Surrogate-model predictions

Crystal, Symmetry, System, Functional, Result
α-quartz SiO2, -, Ga_Si-Cr_i complex, ML-predicted HSE06, binding energy (positive if they attract) (between neutral defects) 4.94 eV
monoclinic HfO2, P21/c, sodium on the hafnium site next to phosphorus replacing a hafnium atom, ML-estimated HSE06, stabilization energy of the pair in Na_Hf(-3) + P_Hf(-1) → Na_Hf–P_Hf(-4) 0.1 eV
4H-SiC, P63mc, phosphorus on the carbon site beside an aluminum atom occupying a carbon site, estimated HSE06, pair binding energy for a Fermi level at the valence band's top -0.46 eV
silicon, -, single Be atom replacing Si with P occupying one Si site as its nearest neighbour, surrogate HSE06, binding energy evaluated at mid-gap 1.13 eV